Properties predicted by machine learning for known or invented materials (not calculations):

Formula & Functional & Unrelaxed work of separation [J/m²] \\
\hline
monolayer WSSe (S side down) contacted by NbN(100) & ML-r2SCAN+rVV10 & 1.13 \\
monolayer BiOCl on Cd(0001) & ML-r2SCAN+rVV10 & 0.31 \\
monolayer BiOCl contacted by Mg(10$\bar{1}$0) & ML-r2SCAN+rVV10 & 0.46 \\
monolayer MoSSe (Se side down) contacted by Sn(101) & ML-r2SCAN+rVV10 & 0.39 \\
monolayer WSSe (Se side down) contacted by IrO$_{2}$(110) & ML-r2SCAN+rVV10 & 0.51 \\
monolayer arsenene contacted by CuZn(110) & ML-r2SCAN+rVV10 & 0.86 \\
monolayer TiS3 on Ta(111) & ML-r2SCAN+rVV10 & 6.75 \\
monolayer GaSe contacted by Ca$_{2}$N & ML-r2SCAN+rVV10 & 1.47 \\